Provenance: each value below was estimated by a machine-learned model emulating the named method, and none was calculated or measured. Some random noise has been added.

For the first-neighbour pair formed by interstitial Pt and an empty As lattice site in zinc-blende GaAs, the neutral-state binding energy expected from estimated HSE06 is 3.64 eV.
The neutral-state binding energy for As occupying one O site adjacent to a single Mg atom replacing Hf in HfO2 (Pca21), according to estimated HSE06, is 3.17 eV.
Note that the estimated HSE06 neutral-state binding energy for Ge at a site normally held by Ga adjacent to the Li interstitial in GaAs is 0.7 eV.
What does estimated HSE06 give for the pair binding energy (neutral charge states, negative if unbound) of one Ni atom in place of a host Zr atom next to a vacancy left by a missing O atom in ZrO2 (P21/c)? 4.6 eV.
Q: What is the estimated HSE06 pair binding energy (energy of the isolated neutral defects minus that of the neutral pair) for an extra Au atom between lattice sites with the Zn interstitial as its nearest neighbour in orthorhombic Si2N2O? A: 2.7 eV.
Estimated HSE06 puts the neutral complex binding energy for the Br_S substitutional defect and the Be-on-W substitution on neighbouring sites in monolayer WS2 at 2.8 eV.
The estimated HSE06 functional places the pair stabilization energy (energy saved by combining two neutral defects into a neutral complex) for a single Te atom replacing O in the first coordination shell of a single S atom replacing O in rutile SnO2 at 0.7 eV.
Q: What is the estimated HSE06 neutral binding energy (referenced to the two isolated neutral defects, positive if pairing is favoured) for the Li interstitial as a nearest neighbour of Mo substituting for Sn in SnO? A: about 0.8 eV.
Here the binding energy (cost of moving the two defects far apart, all species neutral) for a single Se atom replacing N and Si at a site normally held by N in adjacent positions in the wurtzite AlN lattice is given by estimated HSE06 as 4.3 eV.
The table lists the estimated HSE06 defect binding energy (pair and separate parts all uncharged, positive means bound) for the first-neighbour pair formed by Ba at a site normally held by Ga and substitutional Cl on the As site in zinc-blende GaAs as about 2.92 eV.
System: the nearest-neighbour pair of Mo at an interstitial site and an extra Ag atom between lattice sites in bulk 2H-MoS2; functional: estimated HSE06; defect binding energy (pair and separate parts all uncharged, positive means bound): about 0.37 eV.
Modelling the nearest-neighbour configuration of the Mo_i defect and one N atom in place of a host P atom in InP with estimated HSE06, one finds that the neutral-pair binding energy is about 0.9 eV.
Within the estimated HSE06 approximation, the neutral-pair binding energy for Sb at a site normally held by O paired with an extra F atom between lattice sites at nearest-neighbour distance in cuprite Cu2O takes the value 0.0 eV.
In estimated HSE06, the pair binding strength (energy by which the neutral pair lies below its separate neutral constituents) associated with anatase TiO2 containing substitutional Sc on the Ti site and the La-on-Ti substitution as nearest neighbours is 0.0 eV.
If you need the pairwise binding energy for the 1NN complex of the Cr interstitial with substitutional B on the Ge site in GeO2 (P3121) (remark: all defects neutral), estimated HSE06 gives about 5.8 eV.
Next is the nearest-neighbour pair of interstitial Pd and a single Sc atom replacing Al in Al2O3 (C2/m), where estimated HSE06 puts the defect binding energy (pair and separate parts all uncharged, positive means bound) at about 1.0 eV.
This section concerns one C atom in an interstitial position and Ta at an interstitial site side by side in zinc-blende ZnS (remark: all defects neutral), whose defect-defect binding energy in estimated HSE06 is 4.8 eV.
For the association energy (energy released on pairing, with all species neutral) for the first-neighbour pair formed by the Au-on-B substitution and the Bi_N substitutional defect in BN (F-43m), the estimated HSE06 value is 0.94 eV.
